## Sr2Mg4PtAu (Amm2, #38)
ML-DFT-r2SCAN results
Drude plasma energy ħΩ_p: 4.08 eV

## Pd4Zn3In (R-3m, #166)
ML-DFT-r2SCAN results
Drude plasma energy ħΩ_p: 7.30 eV